Within ML-HSE06 with spin–orbit coupling, the Al0.9375Ga0.0625As0.8125P0.1875/GaAs heterojunction (substrate: GaAs(110)) is found to have an estimated second layer's gap of 1.3 eV.
Within ML-r2SCAN and r2SCAN+rVV10, Ag4S5Sn2Te3 (space group No. 2) is found to have an electronic polarisability of 64 Å³ per formula unit.
MgSe (space group No. 194) was studied in ML-r2SCAN, where its zero point energy equals 33 meV/atom.
Within ML-r2SCAN, Pb3PdTb5 (space group No. 193) is found to have a highest plasma frequency of 2.8 eV.
Na2CO3 (space group C2/m) was studied in ML-r2SCAN+rVV10, where its vibrational free energy (100 K) equals 88 meV/atom.
Ag7O24V8 (space group No. 1) was studied in ML-r2SCAN, where its hydrostatic bulk modulus equals 58 GPa.
Within ML-r2SCAN, Co4Fe4Hf3 (space group No. 71) is found to have a highest plasma frequency of 3.4 eV.
R-3m Sb(01-15) on P4/mmm FePt(101) was studied in ML-r2SCAN+rVV10, where its contact potential equals -0.8 eV.
YCo4Ga (space group F-43m) was studied in ML-r2SCAN, where its absorption of a small sphere in water (400 to 700 nm) equals 15 μm²/μm³.
Within ML-r2SCAN, Mo2Si3 (space group No. 140) is found to have a Young's modulus of 397 GPa.
Mg6MnS8 (space group No. 21) was studied in ML-PBEsol+U, where its birefringence equals 0.06.
Within ML-r2SCAN, Cu8In4Zn2Zr9 (space group No. 12) is found to have an interband ε2 (5 eV) of 10.
Within ML-r2SCAN, Cl6Fr2Pt (space group No. 164) is found to have a universal anisotropy index of 0.3.
Within ML-r2SCAN, AuFe14Ge (space group No. 65) is found to have a magnetisation of 2.23 T.
Within ML-r2SCAN, Al4AuGe2Sc (space group No. 166) is found to have an elastic constant (C33) of 168 GPa.
Ag3Ba2MnNa3Te6 (space group No. 26) was studied in ML-r2SCAN+rVV10, where its estimated least direct gap with spin-orbit coupling equals 1.3 eV.
Within ML-r2SCAN+U, Mg2Mn3O20Pb7V2 (space group No. 166) is found to have a lead of parallel spins over the best other order of -2 meV per magnetic atom.
the Si1−xGex (x = 0.59375)/ZnSe heterojunction (substrate: Si0.5Ge0.5(110)) was studied in ML-HSE06 with spin–orbit coupling, where its estimated second layer's gap equals 2.2 eV.
A neutral Ir monovacancy in B3Ir10Li (space group No. 22) (Ir-rich) was studied in ML-r2SCAN, where its change of net moment equals 0.0 μB.
Within ML-r2SCAN, LaN3O16Zr3 (space group No. 15) is found to have a vibrational free energy (1000 K) of -195 meV/atom.
RaCe2CoN4 (space group Cmcm) was studied in ML-r2SCAN shifted to the HSE06 gap, where its onset of direct absorption at 10 per μm equals 1.9 eV.
ErGa4Ir3Rh (space group No. 123) was studied in ML-r2SCAN, where its wavelength (dip in reflectance) equals 543 nm.
melt-quenched amorphous Ti-La-Hf-O (cation ratio Ti:La:Hf = 55:32:13) was studied in ML-r2SCAN+rVV10 (remark: a learned potential made the glass), where its mean coordination of the cations equals 6.3.
Mn2IrAl (space group P4/mmm) was studied in ML-r2SCAN, where its net moment equals 0.00 μB/atom.